# Approximate values from a learned model for known or invented materials

When Mo₃SrS₄(0 1 0) [P1̄] is calculated with ML-r²SCAN+rVV10, the surface formation energy is 0.7 J/m².
We ran ML-r²SCAN+rVV10 on Ca₂SrP(011̄5) [R3̄m] and found that its surface formation energy is 0.5 J/m².
When Gd₂RbH₂O₂(101̄0) [P6₃/mmc] is calculated with ML-r2SCAN, the surface formation energy is 0.5 J/m².
We ran ML-r²SCAN+rVV10 on CuLuS₂(101̄1) [P3m1] and found that its surface formation energy is 0.8 J/m².
We ran ML-PBEsol on V₂BC(1 1 1) [Cmcm] and found that its surface formation energy is 2.5 J/m².
When Sc₃Ge₆InS₁₂(1 1 1̄) [P1̄] is calculated with ML-r²SCAN+rVV10, the surface formation energy is 0.4 J/m².
We ran ML-r2SCAN on the (11-1) surface of MgNi6BiSb4 [P2/m] and found that its surface formation energy is 0.8 J/m².
We ran ML-r2SCAN on Fe₂TmSe₄(101̄4) [P3̄m1] and found that its surface formation energy is 0.3 J/m².
We ran ML-r²SCAN+rVV10 on Bi₂SnMg₂(101̄4) [R3̄c] and found that its surface formation energy is 0.4 J/m².
We ran ML-r²SCAN+rVV10 on the (011) surface of Ba14Ge11N6 [Pmmn] and found that its surface formation energy is 0.7 J/m².
We ran ML-r2SCAN on Nb₃MoLaSr₃O₁₂(325̄1) [R3̄m] and found that its surface formation energy is 1.4 J/m².
When SnIn₂ZnO₆(112̄0) [R3] is calculated with ML-r2SCAN, the surface formation energy is 1.4 J/m².
We ran ML-r2SCAN on Ir₃Os₃SrCe₂B₆(1 0 0) [Cmme] and found that its surface formation energy is 1.9 J/m².
When InYGe(0 1 0) [Cmcm] is calculated with ML-r2SCAN, the surface formation energy is 0.8 J/m².
When C₇Al₂₄CrN₃₂(1 1 0) [Cm] is calculated with ML-r2SCAN, the surface formation energy is 1.9 J/m².
When SnLa₂SrO(1 1 2) [P4/mmm] is calculated with ML-r²SCAN+rVV10, the surface formation energy is 0.9 J/m².